ML estimates for possibly hypothetical materials (not simulated directly):

a Si0.5Ge0.5/Si0.46875Ge0.53125 heterostructure on a (110) Si substrate was studied in ML-HSE06 + spin-orbit coupling (remark: this method failed a lab check), where its conduction-band edge of the second layer above that of the first layer equals 0.01 eV. Within ML-r2SCAN, the (100) surface of TaRhP (space group Pnma) is found to have a vacuum work function of 4.16 eV. Within ML-HSE06, In(SeO3)F (space group P21/m) is found to have an electronic dielectric constant of 2.94. Sr2CuGe3 (space group Fmmm) was studied in ML-r2SCAN, where its K_0 equals 59 GPa. Within ML-PBEsol, Pt6Ag3Mg5YSr16 (space group R-3m, #166) is found to have a modulus of rigidity of 13.3 GPa. Within ML-r2SCAN, the lutetium cadmium silicide Lu2CdSi (space group P2_1/m, #11) is found to have a K_0 of 75 GPa. Within ML-r2SCAN+rVV10 with HSE06 band edges, a MgPdF6(01-12) (R-3)/Ca2Ge(100) (Pnma) stack is found to have a valence-band edge of the film above that of the substrate of -3.15 eV. the cobalt oxide CoO2 (space group I-43m, #217) was studied in ML-r2SCAN+U, where its modulus of rigidity equals 8.9 GPa. Within ML-r2SCAN+U, Sc3O3Se (space group R-3, #148) is found to have an effective hole mass of 3.8 m_e. Within ML-r2SCAN+rVV10, the lithium cesium gallium iodide LiCsGaI3 (space group P2_1/m, #11) is found to have a predicted energy gap of 3.03 eV. Sr2TiSnBi (space group Cc) was studied in ML-r2SCAN+rVV10, where its predicted energy gap equals 0.18 eV. Within ML-r2SCAN+rVV10, Sr3SnO(100) (Pm-3m) covered by Ni3B(001) (Pnma) (remark: this method failed a lab check) is found to have a work of separation per unit area of 2.33 J m⁻². Within ML-r2SCAN, a-Al2O3 with a Zr3Hf metal gate (remark: a learned potential made the glass) is found to have an unrelaxed W_sep of 3.71 J m⁻². Within ML-r2SCAN, the neutral Vac_Pr defect in Pt4Pd4Be12ZrPr2 (space group R3, #146) (Pr-rich growth conditions) is found to have a formation energy E_f of 3.31 eV. a PrNbO4(110) (C2/c)/NaBiO3(0001) (R-3) stack was studied in ML-r2SCAN+rVV10 with HSE06 band edges (remark: 4f levels left out), where its valence-band edge of the film above that of the substrate equals 1.35 eV. a-Al14.7Hf14.3Zr6.8O64.2 was studied in ML-r2SCAN+rVV10 (remark: a learned potential made the glass), where its tensile modulus equals 150 GPa. Within ML-r2SCAN, Bi2CuLiTe2S2 (space group P2_1, #4) is found to have an α_V/3 at room temperature of 17.4 ppm/°C. Within ML-HSE06, the zirconium tantalum chromium oxide Zr24Ta4Cr2O9 (space group C2/m, #12) is found to have a predicted energy gap of 0.00 eV. the TiGa3/InAs(110) interface was studied in ML-r2SCAN with HSE06 band edges (remark: this method failed a lab check), where its n-type SBH equals -0.45 eV. the Pt(001)/WC-terminated W2C(110) interface was studied in ML-r2SCAN+rVV10 (remark: this method failed a lab check), where its interface separation energy equals 4.87 J m⁻². The (0001) surface of Au6MoO12 (space group R-3) (from the bulk band edges) was studied in ML-HSE06, where its IP equals 7.87 eV. the actinium magnesium oxide Ac2MgO4 (space group Pbcm, #57) was studied in ML-r2SCAN (remark: without LO-TO splitting), where its highest optical phonon frequency at Γ equals 652 1/cm. Within ML-HSE06, a (010) slab of radium manganese lead sulfide RaMn2PbS4 (space group Cmcm, #63) (from the bulk band edges) is found to have an IP of 5.18 eV. Within ML-r2SCAN with HSE06 band edges, the Ni_Mg defect in magnesium zinc selenide MgZn3Se4 (space group I-42m, #121) (remark: further charges may be stable) is found to have a (0/-1) acceptor level above the valence band of 2.10 eV.